Estimates, from a fitted model

# ML-estimated highest optical mode frequency [wavenumbers]; ML-estimated thermal conductivity [W/(cm K)]; ML-estimated formation enthalpy [eV atom⁻¹]
Ca₃.₃Ni₁₀.₇As₇: 270 0.174 -0.59
ruthenium nitride (RuN): 520 0.495 0.08
orthorhombic TeCl₂O₂ (Pnma): 820 0.0175 -0.74
Cs2Mg3Hg3Se7: 320 0.00423 -0.98
SrReH₉: 2100 0.0223 -0.22
Rb₃WO₈: 910 0.0094 -1.43
YCsO₂: 470 0.0241 -2.98
SrIr(GeO₃)₃: 910 0.0245 -1.93